Estimates for ideal, clean interfaces

{"compound": "Fm-3m Cu(100) on P63/mmc Ru(10-11)", "method": "ML-estimated r2SCAN+rVV10", "work of separation [J/m²]": 4.22}
{"compound": "Fm-3m MgSe(100) on Pm-3m KTaO3(110)", "method": "ML-estimated r2SCAN+rVV10", "work of separation [J/m²]": 0.92}
{"compound": "monoclinic Ta2Te3(20-1)/orthorhombic Pt2Ge3(100) stack", "method": "ML-estimated r2SCAN+rVV10", "work of separation [J/m²]": 1.03}
{"compound": "hexagonal Zr(10-10)/trigonal PtSe2(0001) stack", "method": "ML-estimated r2SCAN+rVV10", "work of separation [J/m²]": 2.41}
{"compound": "P63/mmc Mg(0001) on P-3m1 ZrS2(0001)", "method": "ML-estimated r2SCAN+rVV10", "remark": "this method failed a lab check: work of separation", "work of separation [J/m²]": 0.77}
{"compound": "Fm-3m Co2FeAl(110) on I4/mmm Sr2ZnN2(001)", "method": "ML-estimated r2SCAN+rVV10", "remark": "this method failed a lab check: work of separation", "work of separation [J/m²]": 0.99}
{"compound": "Pm-3m CsPbF3(100) on P63mc CdS(10-10)", "method": "ML-estimated r2SCAN+rVV10", "work of separation [J/m²]": 0.49}
{"compound": "rhombohedral TlSbTe2(0001)/trigonal La2O3(0001) stack", "method": "ML-estimated r2SCAN+rVV10", "work of separation [J/m²]": 0.21}
{"compound": "rhombohedral Ni3Se2(11-20)/hexagonal WN(10-12) stack", "method": "ML-estimated r2SCAN+rVV10", "work of separation [J/m²]": 4.08}
{"compound": "orthorhombic BiF3(101)/hexagonal CdS(10-10) stack", "method": "ML-estimated r2SCAN+rVV10", "work of separation [J/m²]": 0.62}
{"compound": "bcc Na(110)/cubic TmAu(110) stack", "method": "ML-estimated r2SCAN+rVV10", "work of separation [J/m²]": 1.05}
{"compound": "tetragonal AgGaSe2(101)/defect chalcopyrite ZnIn2Te4(100) stack", "method": "ML-estimated r2SCAN+rVV10", "work of separation [J/m²]": 0.48}
{"compound": "Pd(001) on TaN-terminated Ta2N(10−11)", "method": "ML-estimated r2SCAN+rVV10", "remark": "this method has passed no lab check, and failed one on pairs that react", "work of separation [J/m²]": 3.76}
{"compound": "Pd(111) on MoSi2(110)", "method": "ML-estimated r2SCAN+rVV10", "remark": "this method has passed no lab check, and failed one on pairs that react", "work of separation [J/m²]": 4.16}
{"compound": "P63/mmc Ru(10-10) on Fm-3m Rh(111)", "method": "ML-estimated r2SCAN+rVV10", "work of separation [J/m²]": 5.32}
{"compound": "TiSi2(001) (Cmcm)/fcc Rh(110) stack", "method": "ML-estimated r2SCAN+rVV10", "work of separation [J/m²]": 4.9}
{"compound": "tetragonal BaTiO3(110)/perovskite YScO3(100) stack", "method": "ML-estimated r2SCAN+rVV10", "work of separation [J/m²]": 2.69}
{"compound": "L12 VRh3(100)/trigonal TiTe2(0001) stack", "method": "ML-estimated r2SCAN+rVV10", "work of separation [J/m²]": 2.04}
{"compound": "orthorhombic PdSi(101)/C49 ZrSi2(010) stack", "method": "ML-estimated r2SCAN+rVV10", "work of separation [J/m²]": 2.88}
{"compound": "P4/mmm CoPt(001) on P-6m2 NbN(10-11)", "method": "ML-estimated r2SCAN+rVV10", "work of separation [J/m²]": 4.08}
{"compound": "orthorhombic Sr2Nb2O7(010)/cubic TlBr(110) stack", "method": "ML-estimated r2SCAN+rVV10", "work of separation [J/m²]": 0.68}
{"compound": "Nb(110) on LaB6(111)", "method": "ML-estimated r2SCAN+rVV10", "remark": "this method has passed no lab check, and failed one on pairs that react", "work of separation [J/m²]": 3.44}
{"compound": "Mg(0001) on Al-terminated LiAlO2(101)", "method": "ML-estimated r2SCAN+rVV10", "remark": "this method failed a lab check: a work of adhesion's change between two substrates", "work of separation [J/m²]": 1.43}
{"compound": "rhombohedral Ga2O3(01-12)/cubic SrMnO3(110) stack", "method": "ML-estimated r2SCAN+rVV10", "work of separation [J/m²]": 1.58}
{"compound": "orthorhombic VB(010)/monoclinic HfTe3(001) stack", "method": "ML-estimated r2SCAN+rVV10", "work of separation [J/m²]": 2.28}
{"compound": "cubic Ir(100)/rhombohedral Pd20Te7(01-12) stack", "method": "ML-estimated r2SCAN+rVV10", "work of separation [J/m²]": 3.71}
{"compound": "Pnma PtSi(100) on P63mc InN(11-20)", "method": "ML-estimated r2SCAN+rVV10", "remark": "this method failed a lab check: work of separation", "work of separation [J/m²]": 2.7}
{"compound": "C2/m Pt3Si(10-1) on R-3 CaSnO3(10-14)", "method": "ML-estimated r2SCAN+rVV10", "remark": "this method failed a lab check: work of separation", "work of separation [J/m²]": 1.79}
{"compound": "Ga(010) on Na2O(111)", "method": "ML-estimated r2SCAN+rVV10", "remark": "this method failed a lab check: a work of adhesion's change between two substrates", "work of separation [J/m²]": 0.75}
{"compound": "Zr(0001) on VB(101)", "method": "ML-estimated r2SCAN+rVV10", "remark": "this method has passed no lab check, and failed one on pairs that react", "work of separation [J/m²]": 4.25}
{"compound": "P63/mmc AuSn(0001) on P63/mmc Li3P(0001)", "method": "ML-estimated r2SCAN+rVV10", "remark": "this method failed a lab check: work of separation", "work of separation [J/m²]": 1.97}
{"compound": "fcc Au(111)/cubic NiMnSb(110) stack", "method": "ML-estimated r2SCAN+rVV10", "work of separation [J/m²]": 2.23}